| formula | symmetry | case | functional | remark | result |
|---|---|---|---|---|---|
| ScRhIn | P-62m | (20-21) surface | ML-r2SCAN | - | electron work function 3.9 eV |
| Hf2N2Se | P6_3/mmc | S substitutional on N (SN), in the growth that favours it most | ML-r²SCAN with HSE06 band edges | further charges may be stable | defect formation enthalpy with the Fermi energy at midgap 1.5 eV |
| S53Se42Ge5 glass | - | - | ML-r2SCAN | a learned potential made the glass | zero-frequency dielectric constant 5.9 |
| O14H20Br3IN2 | C2/c | neutral vacant Br site (VBr), Br-rich | ML-r²SCAN+rVV10 | - | formation energy 1.0 eV |
| TiS2–WSe2 monolayer interface | - | - | ML-r²SCAN+rVV10 with HSE06 band edges | this method failed a lab check | barrier height Φ_Bn 1.9 eV |
| LaSiP3 | P2_1/c | S substitutional on P (SP) | ML-r²SCAN with HSE06 band edges | further charges may be stable | ε(0/+1) − E_v 1.2 eV |
| Yb3Si5/AlN(0001) metal-semiconductor junction | - | - | ML-r2SCAN | - | interfacial energy σ 1.8 J/m² |
| LaPaOs | Pnma | (102) face | ML-r2SCAN | - | surface energy γ 1.2 J/m² |
| C3H8NaO6P | P2_1/c | - | ML-r²SCAN+rVV10 | - | predicted bandgap 5.2 eV |
| Fe67B19P14 glass | - | - | ML-r2SCAN | a learned potential made the glass | formation energy per atom (E_form) -0.1 eV per atom |
| Hg0.25Mg0.75S/In0.3125Ga0.6875As on In0.625Al0.375As(110) | - | - | ML-HSE06 + SOC | this method failed a lab check | barrier height for electrons going from Hg0.25Mg0.75S to In0.3125Ga0.6875As -0.4 eV |
| CuNbF6 | P-31c | - | ML-r2SCAN | - | high-frequency dielectric constant 5.7 |